crystal  symmetry  theory  γ_surf [J/m^2]
monoclinic Sn5La4Si2(20-1) surface  P2/m, monoclinic  ML-r²SCAN  0.70